Approximate values from a learned model for known or invented materials (not calculations).

When tetragonal Sc3AsSe4 in I-42m, tetragonal is calculated with ML-r2SCAN, the mean linear thermal expansion at 300 K is 11.6 ppm/K.
When tetragonal Ac2O3 (actinium oxide) in P-4m2, tetragonal is calculated with ML-r2SCAN, the energy of formation is -3.51 eV/atom.
We ran ML-r2SCAN+rVV10 on thallium(0001)/magnesium fluoride (101) (remark: this method failed a lab check) and found that its work of separation is 0.31 J/m².
We ran ML-r2SCAN on a neutral nitrogen vacancy (VN) in hexagonal Ti4AlBN2 in P63/mmc, hexagonal (N-rich) and found that its defect formation energy is 4.55 eV.